Cu2Ti3U(PO4)6 (R3) by ML-r2SCAN+U → universal anisotropy index 0.236
Ag7Sn (P-6m2) by ML-DFT (r2SCAN) → universal anisotropy index 0.261
Ti4W (No. 71) by ML-DFT (r2SCAN) → universal anisotropy index 0.274
Mg2Ge4Se3S6O24 (No. 15) by ML-DFT (r2SCAN) → universal anisotropy index 1.09
MnNi2Pt (No. 119) by ML-DFT (r2SCAN) → universal anisotropy index 0.99
Sc4Ni2SnPd (R-3m) by ML-DFT (r2SCAN) → universal anisotropy index 0.30
La4Ru3Mg (No. 123) by ML-DFT (r2SCAN) → universal anisotropy index 1.22
Zr6Rh5Ge (No. 216) by ML-DFT (r2SCAN) → universal anisotropy index 0.81